Surrogate-model predictions

## Fm-3m YSb(100) on F-43m GaSb(110)
surrogate r2SCAN+rVV10 results
remark: this method failed a lab check: work of separation
separation work: 0.6 J/m2